Surrogate-model predictions

At the ML-DFT (r2SCAN) level, He diffusing interstitially in silicon carbide in No. 186 (4H, q = +2) shows a migration barrier of 2.14 eV.

At the surrogate hybrid DFT (HSE06) level, the Be(i)-F(i) complex in 2H-tungsten disulfide shows a binding energy (positive if bound) for (Be(i)–F(i))[+] from Be(i)[2+] + F(i)[-] of 1.21 eV.

According to ML-estimated hybrid DFT (HSE06), Si migration by the interstitial mechanism in Ge in Fd-3m (diamond-cubic, charge 0) has a migration barrier of 0.76 eV.

According to ML-hybrid DFT (HSE06), Te on N's site next to interstitial H in Si2N2O in Cmc21 (remark: shallow levels aren't counted) has a (0/2+) transition level above the valence band of 2.68 eV.

At the ML-predicted hybrid DFT (HSE06) level, F on O's site next to K on Y's site in cubic Y2O3 in Ia-3 (remark: shallow levels aren't counted) shows a (-/+) transition level above the valence band of 0.97 eV.

At the surrogate hybrid DFT (HSE06) level, the Mg(Hf)-Na(i) complex in baddeleyite-type hafnium oxide shows a binding energy (positive if bound) for (Mg(Hf)–Na(i))[+] from Mg(Hf)[0] + Na(i)[+] of 0.57 eV.

At the ML-estimated hybrid DFT (HSE06) level, the Li(i)-O(i) complex in monoclinic zirconia (remark: shallow levels aren't counted) shows a (+/2+) double donor level below the conduction band of 4.5 eV.

At the surrogate hybrid DFT (HSE06) level, the Mg(Al)-Nb(Al) complex in aluminum nitride shows a binding energy (positive if bound) for neutral pair from neutral constituents of 3.84 eV.

According to ML-predicted hybrid DFT (HSE06), the Be(Al)-Mo(Al) complex in corundum (alumina) has a binding energy (positive if bound) for (Be(Al)–Mo(Al))[0] from Be(Al)[-] + Mo(Al)[+] of 0.72 eV.

According to ML-predicted hybrid DFT (HSE06), Ga on Si's site next to Te on O's site in α-quartz SiO2 in P3221 (remark: shallow levels aren't counted) has a (-/0) acceptor level below the conduction band of 4.24 eV.

At the surrogate hybrid DFT (HSE06) level, the F(O)-P(Hf) complex in ordered Hf0.5Zr0.5O2 in No. 7 (chemically ordered alloy) (remark: shallow levels aren't counted) shows a (2-/0) transition level above the valence band of 4.79 eV.

At the estimated hybrid DFT (HSE06) level, the Ba(Mo)-W(Mo) complex in 2H-molybdenum disulfide in No. 194 shows a binding energy (positive if bound) for neutral pair from neutral constituents of 0.15 eV.

According to estimated hybrid DFT (HSE06), the Te(O)-V(Zn) complex in zinc oxide has a binding energy (positive if bound) for (Te(O)–V(Zn))[2-] from Te(O)[0] + V(Zn)[2-] of 1.59 eV.

According to ML-estimated hybrid DFT (HSE06), the Cl(S)-Ta(Zn) complex in zincblende zinc sulfide in No. 216 has a binding energy (positive if bound) for neutral pair from neutral constituents of 1.21 eV.

According to ML-predicted hybrid DFT (HSE06), the Be(Si)-C(i) complex in β-silicon nitride (remark: shallow levels aren't counted) has a (2-/-) double acceptor level above the valence band of 3.9 eV.

At the ML-predicted hybrid DFT (HSE06) level, the B(Ga)-Mg(In) complex in IGZO in No. 10 (chemically ordered alloy) shows a binding energy (positive if bound) for EF at midgap of 0.02 eV.

According to ML-estimated hybrid DFT (HSE06), S on F's site next to a vacancy of Ca in CaF2 in Fm-3m has a binding energy (positive if bound) for (S(F)–V(Ca))[0] from S(F)[2+] + V(Ca)[2-] of 3.7 eV.

At the ML-DFT (r2SCAN) level, O diffusing interstitially in carbon in No. 227 (diamond-cubic, q = +2) shows a migration barrier of 4.25 eV.

According to estimated hybrid DFT (HSE06), the In(Ga)-F(i) complex in gallium phosphide has a binding energy (positive if bound) for EF at the CBM of 0.11 eV.

At the ML-estimated hybrid DFT (HSE06) level, In migration by the interstitial mechanism in Ga2O3 in C2/m (β-phase, charge +1) shows a migration barrier of 0.91 eV.

At the ML-DFT (r2SCAN) level, Cd diffusing interstitially in gallium antimonide (q = +2) shows a migration barrier of 0.55 eV.

According to estimated hybrid DFT (HSE06), the V(Ga)-V(Ga) complex in gallium nitride has a binding energy (positive if bound) for EF at the CBM of -2.71 eV.

According to estimated hybrid DFT (HSE06), the Te(O)-N(i) complex in rutile tin dioxide in No. 136 has a binding energy (positive if bound) for (Te(O)–N(i))[3+] from Te(O)[+] + N(i)[2+] of 0.4 eV.

At the ML-estimated hybrid DFT (HSE06) level, the Fe(Si)-Re(Hf) complex in zircon-type hafnium silicate shows a binding energy (positive if bound) for EF at the CBM of -1.47 eV.